Learned estimates of DFT results for real and hypothetical materials

[ML-r2SCAN+rVV10] Al(111) in contact with Ti-ended Ti2AlC(0001) (remark: this method failed a lab check): work of separation = 3.87 J/m²
[ML-r2SCAN meta-GGA] Mg2Nb2Cu3Ni3 in P3m1: plasma frequency = 2.88 eV
[ML-r2SCAN with HSE06's shift] glassy S83Hf11Ge6 (remark: a learned potential made the glass; this method failed a lab check): predicted Tauc gap = 2.26 eV
[ML-r2SCAN meta-GGA] Ag2CuF6 in P2/m, (211) surface, from the bulk band edges: ionization potential = 7.58 eV
[ML-r2SCAN+rVV10] ML GaTe/ZrN(100): unrelaxed work of separation = 1.00 J/m²
[ML-r2SCAN meta-GGA] NbPt6Ga in #225: energy of formation = -0.56 eV per atom
[ML-r2SCAN+rVV10 with HSE06 band edges] Sn(100) in contact with GaPO4(01−12): electron barrier = 2.42 eV
[ML-r2SCAN+rVV10 with HSE06 band edges] tetragonal Ti5Te4(110)/tetragonal ZnF2(110) contact (remark: this method failed a lab check): electron barrier = 0.49 eV
[ML-r2SCAN meta-GGA] YAs on InP(001): interface energy = 0.24 J/m²
[ML-HSEsol] RbBaBi in #129: electronic permittivity = 6.53
[ML-r2SCAN meta-GGA] Al2V3BiPb6O18 in #118: hole mass = 2.75 m_e
[ML-r2SCAN meta-GGA] Mg2Cr3Fe6Sn in #35: predicted band gap = 0.00 eV